Surrogate-model predictions

We ran ML-predicted r2SCAN+rVV10 on α-MoGe2(001) on top of hexagonal NbN(10-10) and found that its work of separation is 2.52 J/m2.
When hexagonal MoSe2(0001) on top of trigonal MgBe2N2(0001) is calculated with ML-predicted r2SCAN+rVV10, the work of separation is 0.35 J/m2.
When cubic ScSb(100) on top of monoclinic Ni3Sn4(001) is calculated with ML-predicted r2SCAN+rVV10, the work of separation is 1.22 J/m2.
We ran ML-predicted r2SCAN+rVV10 on rock-salt HoN(100) on top of monoclinic In6S7(001) and found that its work of separation is 0.67 J/m2.
We ran ML-predicted r2SCAN+rVV10 on C2/m CuNbO3(110) on I4/mmm La2O2Te(101) and found that its work of separation is 0.9 J/m2.
When Pnma YScO3(100) on Fm-3m KBr(110) is calculated with ML-predicted r2SCAN+rVV10, the work of separation is 0.56 J/m2.
We ran ML-predicted r2SCAN+rVV10 on P4/nmm BaZrN2(001) on P-3m1 Li2CeP2(0001) and found that its work of separation is 0.93 J/m2.
When hexagonal WN(0001) on top of hexagonal Sr3GaN3(0001) is calculated with ML-predicted r2SCAN+rVV10 (remark: this method failed a lab check: work of separation), the work of separation is 3.35 J/m2.
We ran ML-predicted r2SCAN+rVV10 on bcc V(111) on top of rhombohedral KYS2(0001) (remark: this method failed a lab check: work of separation) and found that its work of separation is 0.46 J/m2.
We ran ML-predicted r2SCAN+rVV10 on an Y(0001)/RuO2(110) (rutile type) stack (remark: this method has passed no lab check, and failed one on pairs that react) and found that its work of separation is 5.65 J/m2.
When tetragonal CuAl2(211) on top of hexagonal WSe2(0001) is calculated with ML-predicted r2SCAN+rVV10 (remark: this method failed a lab check: work of separation), the work of separation is 0.51 J/m2.
When fcc Pd(100) on top of orthorhombic GeAsSe(001) is calculated with ML-predicted r2SCAN+rVV10 (remark: this method failed a lab check: work of separation), the work of separation is 1.79 J/m2.